Machine-learning estimates, not calculations

monoclinic hafnium(IV) oxide, P–O defect pair (P_Hf–O_i) by estimated HSE06 => binding energy (positive if they attract) (Fermi level at mid-gap) 1.37 eV